Throughout this document, values are a machine-learned model's estimates of what the named functional would produce, not calculations or measurements. Some random noise has been added.

If ML-estimated r2SCAN+rVV10 is used for Ru(0001) bonded to Pd-ended delafossite-type PdCoO2(0001) with S impurities at 6.3e14 cm⁻² in between (remark: this method has passed no lab check, and failed one on pairs that react), the resulting relaxed separation work (lower of the values for leaving the impurity on the film or on the substrate) is 2.86 J/m².
For an interface between NiAs2 and Si(001) containing one Zn atom in an interstitial position (remark: an idealized interface), the ML-estimated r2SCAN energy of segregation (dopant at the optimal interface site minus dopant in the semiconductor) is -2.6 eV.
Question: For the nearest-neighbour configuration of the Si_Y substitutional defect and Sb substituting for O in bixbyite Y2O3, what is the binding energy (drop in energy from two distant neutral defects to one neutral pair) in ML-estimated HSE06? Answer: 4.8 eV.
For reference, the ML-estimated HSE06 pair binding energy (energy of the isolated neutral defects minus that of the neutral pair) for substitutional Pt on the Ge site directly beside an extra W atom between lattice sites in SiGe, ordered as zinc blende (the real alloy is random) is 1.5 eV.
Here the relaxed work of separation (cost per unit area of detaching the film, with the impurity on the more favourable face) for a film of Cu(111) on SrF2(110) (fluorite structure) with S at 13.8 atoms per nm² at the interface (remark: this method failed a lab check: a work of adhesion's change between two substrates) is given by ML-estimated r2SCAN+rVV10 as about 0.3 J/m².
ML-estimated HSE06 predicts the association energy (energy released on pairing, with all species neutral) for As substituting for Si paired with an interstitial Zn atom at nearest-neighbour distance in Si to be 0.3 eV.
Evaluating the work of separation (relaxed separated slabs minus the joined interface, per unit area, with the impurity on its preferred side) for a film of W(110) on CaF2(111) (fluorite structure) with S at 0.82 monolayer coverage at the interface (remark: this method failed a lab check: a work of adhesion's change between two substrates) with ML-estimated r2SCAN+rVV10 gives 0.5 J/m2.
